Surrogate-model predictions

At the ML-predicted HSE06 level, a complex of As in place of one N atom and substitutional Sn on the Al sublattice in wurtzite AlN (P63mc) (remark: shallow levels aren't counted) shows a location of ε(+4/+3) above the valence band edge of 0.04 eV.
According to ML-HSE06, a single Ta atom replacing Hf immediately neighbouring Ti substituting for Hf in monoclinic HfO2 (remark: shallow levels aren't counted) has a +2/+1 thermodynamic level (from VBM) of 0.11 eV.
According to ML-estimated r2SCAN, Cl migration by the interstitial mechanism in SiC (F-43m) (3C, charge +3) has a migration energy of 2.36 eV.
According to estimated HSE06, Sc on Ga's site next to interstitial F in monoclinic Ga2O3 (remark: shallow levels aren't counted) has a transition level above valence band (0/-1) of 1.26 eV.
At the ML-predicted HSE06 level, the nearest-neighbour pair of interstitial Ni and K at an interstitial site in baddeleyite (ZrO2) shows a pair binding energy (K_i(+1) + Ni_i(-2) → K_i–Ni_i(-1)) of 0.77 eV.
At the ML-estimated HSE06 level, the nearest-neighbour configuration of Nb substituting for Al and one W atom in place of a host Al atom in alpha-Al2O3 (R-3c) shows a pair binding energy at total charge +2 of 0.06 eV.